All values below are estimates from a machine-learned model of what the named method would give, not calculations or measurements. Some random noise has been added.

When the Fe(110)/BaO-terminated BaTiO₃(001) interface with titanium at a coverage of 0.60 ML (remark: this method failed a lab check: a work of adhesion's change between two substrates) is treated with surrogate r2SCAN+rVV10, the work of adhesion (energy per area to part the interface into relaxed surfaces, leaving the impurity where the energy is lower) is 1.20 J m⁻².
Surrogate r²SCAN | the Mo(110)/LaAlO₃(101̄4) interface with 0.42 ML of hydrogen (remark: not checked against measurements) | relaxed work of separation (impurity left on the energetically preferred surface) | 1.1 J m⁻²
The relaxed separation work that surrogate r2SCAN+rVV10 assigns to a film of Ni(111) on KTaO₃(110) with 3.3 atoms of oxygen per square nanometre at the interface (remark: this method failed a lab check: a work of adhesion's change between two substrates) is 1.4 J m⁻².
In the surrogate r²SCAN description of a film of Cu(111) on NiSi(011) with chlorine at 0.29 monolayer coverage at the interface (remark: not checked against measurements), the film-substrate work of separation (including relaxation, with the impurity remaining on the surface where it is more stable) is 0.0 J m⁻².
When a film of Os(0001) on W-terminated WC(0001) with a sheet density of 9.1e14 chlorine atoms per cm² at the interface (remark: not checked against measurements) is treated with surrogate r²SCAN, the interfacial work of separation (both surfaces relaxed, impurity retained by the one that binds it more strongly) is 0.1 J m⁻².
Surrogate r²SCAN | a film of CoAl(110) on C54-type TiSi₂(111) with aluminum at a coverage of 0.38 ML at the interface (remark: not checked against measurements) | relaxed adhesion energy (work per area to split the interface, minimized over which surface keeps the impurity) | about 2.5 J m⁻²
For In(101) on B-terminated Mo₂B(001) with 6.0 carbon atoms per square nanometre trapped beneath the film (remark: this method has passed no lab check, and failed one on pairs that react), surrogate r2SCAN+rVV10 gives the impurity-modified work of separation as 1.3 J m⁻².
The value we adopt for the surrogate r2SCAN+rVV10 work of separation (relaxed separated slabs minus the joined interface, per unit area, with the impurity on its preferred side) of the Cr(110)/KCl(110) interface after the addition of manganese at a coverage of 0.33 ML (remark: this method failed a lab check: a work of adhesion's change between two substrates) is 1.0 J m⁻².
For the relaxed work of separation (impurity left on the energetically preferred surface) of the Au(111)/RuO₂(100) junction incorporating 8.2e14 silicon atoms per square centimetre (remark: this method has passed no lab check, and failed one on pairs that react), surrogate r2SCAN+rVV10 yields 1.2 J m⁻².
Turning to Li₃PO₄(110) covered first with 2.6 atoms/nm² of hydrogen and then with Rh(111) (remark: not checked against measurements), the surrogate r²SCAN relaxed work of separation (impurity left on the energetically preferred surface) amounts to 0.14 J m⁻².
Density functional theory with surrogate r2SCAN+rVV10 puts the impurity-modified work of separation for NiAl(110) bonded to Ta₂C(011̄2) with boron at 10.3 atoms per nm² in between (remark: this method has passed no lab check, and failed one on pairs that react) at about 3.8 J m⁻².
With the surrogate r²SCAN functional, the relaxed separation energy per unit area for the V(110)/Y₂O₃(110) junction incorporating an amount of nitrogen equivalent to 0.83 ML (remark: not checked against measurements) works out to about 1.16 J m⁻².
